Machine-learning estimates for real and hypothetical materials (not simulated directly):

ML-r²SCAN+rVV10 with HSE06 band edges run on CeLi2PuSe4 (P2/m, monoclinic), Se-on-Ce antisite (remark: further charges may be stable) finished: transition level ε(+1/0) measured from the VBM = 0.33 eV